orthorhombic RbNbB₂O₆ (Cmc2₁) | ML-r2SCAN | shear modulus μ: 25.1 GPa
trigonal Gd₂Sc₂₁Ti₆V₂ (P31m) | ML-r2SCAN | shear modulus μ: 34.1 GPa
monoclinic Sr₄La₆Au₂Se₆O₁₉ (C2/m) | ML-r2SCAN+rVV10 | shear modulus μ: 29.7 GPa
rhombohedral MnIrBr₆ (R-3) | ML-r2SCAN | shear modulus μ: 10.4 GPa
V4Be2CN (P-1) | ML-r2SCAN | shear modulus μ: 148 GPa
trigonal Ti₃TaAl₂ (P-3m1) | ML-r2SCAN | shear modulus μ: 72 GPa
tetragonal Cu₃YSe₄ (I-42m) | ML-r2SCAN | shear modulus μ: 10.9 GPa
triclinic RaLa₂CrPoH₆ (P-1) | ML-r2SCAN | shear modulus μ: 24.8 GPa
rhombohedral Ca₅OSe₄ (R-3m) | ML-r2SCAN+rVV10 | shear modulus μ: 39.4 GPa
trigonal Bi₄Sb₃O (P-3m1) | ML-r2SCAN+rVV10 | shear modulus μ: 15.7 GPa
orthorhombic LiIn₄MnTi₁₈P₂₄ (Immm) | ML-r2SCAN | shear modulus μ: 69 GPa
orthorhombic MnTa₂NbS₈ (Pmm2) | ML-r2SCAN+rVV10 | shear modulus μ: 29.4 GPa